Estimates for ideal, clean interfaces

- tetragonal Nb5Si3(110)/tetragonal NbAs(001): ML-r2SCAN+rVV10 work per unit area to separate the interface into two free surfaces 5.06 J/m²
- orthorhombic TiSi(001)/tetragonal CuAl2(211): ML-r2SCAN+rVV10 work per unit area to separate the interface into two free surfaces 2.74 J/m²
- Cmce CoGe2(111) on P-3m1 Ag2BaS2(0001): ML-r2SCAN+rVV10 (remark: this method failed a lab check: work of separation) work per unit area to separate the interface into two free surfaces 1.01 J/m²
- cubic Nb3Sn(100)/cubic Cu3VS4(100): ML-r2SCAN+rVV10 (remark: this method failed a lab check: work of separation) work per unit area to separate the interface into two free surfaces 2.16 J/m²
- C49 ZrSi2(010)/CsCl-type TiRe(110): ML-r2SCAN+rVV10 work per unit area to separate the interface into two free surfaces 5.21 J/m²
- Im-3m Fe(111) on P-3m1 Ta2C(0001): ML-r2SCAN+rVV10 work per unit area to separate the interface into two free surfaces 4.58 J/m²
- α-GaF3(01-12)/SiO2(001) (P4_12_12): ML-r2SCAN+rVV10 work per unit area to separate the interface into two free surfaces 2.58 J/m²
- Fd-3m LaRu2(110) on Fd-3m HfW2(100): ML-r2SCAN+rVV10 work per unit area to separate the interface into two free surfaces 4.78 J/m²